Estimates, from a fitted model

Columns: ML-estimated static dielectric constant; ML-estimated volume per atom V₀ [Å³/atom]; ML-estimated bulk modulus [GPa]
Co2O3 is 12.6, 9.0, 236
Be₀.₃₆Mg₀.₆₄O is 9.3, 8.7, 166
Ba₅Zr₃Cl₂₂ is 9.4, 28, 23.6
Na₃Tb₂P₅O₁₇ is 7.7, 13.0, 61
Nd4V0.45Ni2.55O8 is 21.2, 13.0, 145
Ca2La1.9Nd0.1O5 is 26.9, 15.6, 110
C2/c CaCo0.92Al0.16Ge0.288Si1.632O6 is 8.8, 11.3, 124
YbTaSiO₆ is 16.7, 11.8, 157
Rb2P4HgO12 is 6.6, 15.4, 37.6
Be₀.₁Mg₀.₉O is 10.2, 9.2, 164
In₆TeSO₁₄ is 15.0, 13.1, 100
MnNb4O11 is 26.5, 11.9, 171
Li₂MgO₂ is 9.5, 8.8, 105
RbV(HO₂)₂ is 7.4, 13.8, 25.5
Fe₀.₀₁Y₀.₉₉F₃ is 9.3, 12.3, 102
Ca₄GaB₃O₁₀ is 9.5, 11.9, 98
Ca₄ErIn₃O₁₀ is 16.1, 13.7, 131
Ba₂NdZr₃NbO₁₂ is 33.2, 14.3, 129
La₂MnPdO₆ is 20.0, 12.4, 151
MnTeO₄ is 11.3, 12.2, 123
Ba₂Mg₃Ni₄Ge₃P₁₀ is 18.7, 19.0, 69
Ba₂InNbMo₀.₀₁W₀.₀₁O₆.₀₆ is 31.0, 14.2, 151
Ge₃(YO₃)₄ is 10.0, 13.7, 125
Ne3Rh is 4.39, 15.9, 11.0
LaEuZn₂As₃ is 22.3, 24, 58
Sr₀.₅₁Zn₀.₄₉PtO₃ is 11.8, 12.3, 142
P-3m1 BaSr2As2 is 14.6, 36, 31.2
Sr₂TiGe₂O₈ is 20.6, 14.4, 81
molybdenum(IV) fluoride (Cmmm, orthorhombic) is 6.6, 13.1, 30.9
Na3Tl4AuCl10 is 12.0, 28, 18.6
PbZr0.8Ti0.2O3 is 111, 14.1, 107
Li₂CaSb₂O₇ is 13.4, 11.2, 113